Estimates from a network trained on simulations for materials that may not exist (not simulated directly)

CoRhSb6 (P-1), (011) surface; ML-r2SCAN; surface energy σ 0.84 J/m2
amorphous Te₂₃Se₇₇; ML-r2SCAN+D3 (remark: a learned potential made the glass); form. energy 0.09 eV atom⁻¹
ZnIn₄Rh₂Cl₁₆ (No. 5); ML-r2SCAN+rVV10; m_h 8.3 m_0
AlTiNS₂ (No. 187), diffusion of interstitial nitrogen, path: the easiest; ML-r2SCAN on a learned potential's paths; diffusion barrier 1.02 eV
Nb₃Sn (No. 86); ML-r2SCAN; Drude plasma frequency 1.84 eV
amorphous Si₃₆Se₆₄; ML-r2SCAN+rVV10 (remark: a learned potential made the glass); Young's modulus 14.4 GPa
Cu₃AsO₄ (No. 1); ML-r2SCAN+rVV10; enthalpy of formation -0.87 eV atom⁻¹
amorphous Sn64In26Ga10 oxide; ML-r2SCAN+rVV10 (remark: a learned potential made the glass); density 6.58 g cm⁻³
AgAlW₂O₈ (No. 15), T/K = 300; ML-r2SCAN; isotopically pure lattice thermal conductivity 1.77 W/(m K)
C₁₆H₁₈N₄O₂ (No. 2); ML-r2SCAN+rVV10; m_h 7.4 m_0
monoclinic NbSe₃(101̄) on monoclinic HfTe₃(001); ML-r2SCAN+rVV10 (remark: this method failed a lab check); ideal work of separation 0.27 J/m2
rutile IrO₂(110) on bcc W(110); ML-r2SCAN+rVV10 (remark: this method failed a lab check); ideal work of separation 4.35 J/m2
Pm-3m Ni3Ge(110) on Fm-3m Mg2Sn(111); ML-r2SCAN+rVV10 with HSE06 band edges (remark: this method failed a lab check); Schottky barrier height for electrons 0.09 eV
Ca₃Mg₆Al₂Cr₂Pt₆ (No. 26), (001) facet; ML-r2SCAN; surface energy σ 1.11 J/m2
YScAl₂O₆ (No. 4); ML-r2SCAN (remark: without LO-TO splitting); highest optical phonon frequency at Γ 749 cm^-1
In₀.₁₂₅Ga₀.₈₇₅As₀.₅₆₂₅P₀.₄₃₇₅/HgₓCd₁₋ₓSe (x = 0.0625) interface on GaAs(001); ML-HSE06 + SOC (remark: this method failed a lab check); valence band offset of In₀.₁₂₅Ga₀.₈₇₅As₀.₅₆₂₅P₀.₄₃₇₅ with respect to Hg₀.₀₆₂₅Cd₀.₉₃₇₅Se 0.35 eV
NiPdPtAl (No. 47), (001) facet; ML-r2SCAN; DFT-r2SCAN adsorption energy of atomic hydrogen -0.56 eV
Ru₃Ta deposited on a-ZrO₂, with 7 interfacial O atoms per nm²; ML-r2SCAN (remark: a learned potential made the glass; this method failed a lab check); effective work function 4.80 eV
Zr₃InPd₆Pt₆ (No. 131), (102) facet; ML-r2SCAN; surface energy σ 2.00 J/m2
Sr2Pt4Fe3Sb (P-4m2); ML-r2SCAN; estimated electronic band gap 0.00 eV
Ga₄SiC₄ (No. 186); ML-r2SCAN; mean linear CTE at 300 K 5.3 10⁻⁶/K
amorphous 83ZrO₂·11BaO·6HfO₂; ML-r2SCAN (remark: a learned potential made the glass); low-frequency dielectric constant 21.8
Ca₂PaN₃ (No. 63); ML-r2SCAN; enthalpy of formation -1.57 eV atom⁻¹
Rb₂Li₄Gd₄S₉ (No. 12), (010) facet; an ML model of the study of adsorption in HSE06+D4 (starting from r2SCAN's structures); HSE06-D4 E_ad of H 0.76 eV